FeP2(001) on CuGaS2(101)
functional: ML-r2SCAN+rVV10
remark: this method failed a lab check
interfacial work of separation: 1.42 J m-2

CaO(100) covered by Na(100)
functional: ML-r2SCAN+rVV10 with HSE06 band edges
remark: this method failed a lab check
n-type barrier height: 1.60 eV

CuZn(110)/Sc2O3(110) (bixbyite type)
functional: ML-r2SCAN+rVV10 with HSE06 band edges
n-type barrier height: 2.29 eV

Pt2VMg (P4/mmm), (110) surface
functional: ML-r2SCAN
E_vac − E_F: 4.34 eV

Ir3Cd2Zn13 (I-4m2)
functional: ML-r2SCAN, quasi-harmonic to first order
average linear CTE at 300 K (r2SCAN): 15.5 ×10⁻⁶ K⁻¹

glassy Ti0.53Al0.31Hf0.16O1.845
functional: ML-r2SCAN+rVV10
remark: a learned potential made the glass
formation energy E_f: -3.35 eV per atom

Nd2O3(0001)/cubic GeTe(111) heterointerface, lattice match 2
functional: ML-r2SCAN+rVV10 with HSE06 band edges
remark: 4f levels left out
VBO (Nd2O3 − GeTe): -3.16 eV

CrLiKSe2 (P21/m)
functional: ML-HSE06
estimated energy gap: 2.08 eV

YRh2(100) on YGe3(010)
functional: ML-r2SCAN+rVV10
remark: this method failed a lab check
interfacial work of separation: 4.08 J m-2

BaIn3SiAu5 (Pm), (100) surface
functional: ML-r2SCAN
surface energy per unit area: 0.64 J m-2

NiSi2(110)/1L-α-In2Se3 (tetrahedral In down) junction
functional: ML-r2SCAN+rVV10
work per unit area to rigidly separate the interface: 0.33 J m-2

InxGa1−xAs (x = 0.875)/InxGa1−xP (x = 0.6875) heterojunction (substrate: In0.25Al0.75As(001))
functional: ML-HSE06 + SOC
remark: this method failed a lab check
VBO (In0.875Ga0.125As − In0.6875Ga0.3125P): 0.63 eV

Bi4Ag3Ac3 (I-43d), (211) surface, from the bulk band edges
functional: ML-r2SCAN
VBM depth below vacuum: 4.11 eV

amorphous As28Ge12S60
functional: ML-r2SCAN+D3
remark: a learned potential made the glass
energy of formation: -0.14 eV per atom

Pt(111)/ZrC(001) (rock salt type)
functional: ML-r2SCAN+rVV10
remark: this method failed a lab check
interfacial work of separation: 3.45 J m-2

glassy Al0.76Hf0.17Li0.07O1.515
functional: ML-r2SCAN with HSE06's shift
remark: a learned potential made the glass; this method failed a lab check
estimated optical band gap E_g from the Tauc plot: 5.96 eV

glassy Si0.64Mg0.36OxNy (N/(N+O) = 0.51)
functional: ML-r2SCAN+rVV10
remark: a learned potential made the glass
E: 156 GPa

Ti2HfSc4O12 (Pmmn)
functional: ML-r2SCAN
isotopically pure average lattice thermal conductivity at 300 K (r2SCAN, BTE): 6.7 W/(m·K)

ordered CdSb0.5As1.5 (C2), (100) surface
functional: ML-r2SCAN+rVV10
VBM depth below vacuum: 4.89 eV

UCeK2O6 (Fm-3m)
functional: ML-r2SCAN
shear modulus μ: 57 GPa

amorphous As30W20Te44Se6
functional: ML-r2SCAN
remark: a learned potential made the glass
static relative permittivity ε_r: 19.3

glassy Sn0.65Al0.28In0.07O1.825
functional: ML-r2SCAN
remark: a learned potential made the glass
static relative permittivity ε_r: 13.3

RhNb3 (P63/mmc), (0001) surface
functional: an ML model of the study of adsorption in HSE06+D4 (starting from r2SCAN+rVV10's structures)
sulfur adsorption energy E_ads at the HSE06-D4 level: -3.48 eV

CoNiLu2C4 (Pmm2), (100) surface
functional: ML-RPBE
adsorption energy of atomic carbon at the GGA-RPBE level: 2.48 eV